Estimates, from a fitted model

For each compound: ML-estimated bulk modulus [gigapascals]; ML-estimated formation enthalpy [eV per atom]; ML-estimated fusion temperature [kelvins]; ML-estimated thermal conductivity [W/(m K)]
Co5Ti is 180 -0.18 1500 27
CsSn2I5 is 12 -0.8 640 0.37
SmLi3CuO7S is 70 -2.3 1300 2.1
Tm6BaSi7O24 is 130 -3.6 2000 2.7
Sn6VLaMn5 is 72 -0.23 1300 5.4
Bi3CoO4F4 is 77 -1.8 1100 1.1
Nb6Mn2K2O23 is 79 -2.4 1300 2.1
NdY0.2Fe0.8O3 [Pnma] is 180 -3.0 2000 3.8
CaEu2O4 [I41/a] is 120 -3.4 2200 3.8
PtF22 is 9 -0.46 180 2.2
TiN2 (titanium dinitride) is 310 -1.1 2000 31
Ta0.94Nb0.06 is 200 -0.03 3100 51
W3B is 360 -0.18 2900 30
FeIr2ClO7 is 110 -0.9 1200 6.2
Ca0.96Cu0.03Pb0.003Sr0.007CO3 is 75 -2.5 1300 2.5
Ni2Mg3Y2 is 55 -0.27 980 20
Al0.8Ga0.2AsO4 is 36 -2.2 1200 4.3
ScSmTe3 is 49 -1.5 1600 0.9
Ni3SrO4 is 140 -1.7 1900 6.8
Rh2Ni4Gd5 is 80 -0.49 1300 14
Pd0.85Ni0.15 is 190 -0.02 1600 72
Sn3Al3Ta2Cr3O17 is 140 -2.6 1700 2.3
GdAl3O6 is 170 -3.6 2100 5.0
Be3Au1.96Cr0.04Ge6O18 is 66 -1.8 1300 5.3
Mn4S0.06N0.94 is 150 -0.20 1500 11
TiC0.9212Si0.0588 is 230 -1.0 3100 35
AgAlSi2O6 is 130 -2.8 1400 2.8
V2SmAs2 is 100 -0.9 2000 9
Ba3Cl2O2 is 46 -3.0 1500 1.3
RbFeSeO4F is 41 -1.7 990 1.9
PbRb6SeO7 is 30 -1.6 990 0.66
Sn3Lu2 is 69 -0.64 1400 15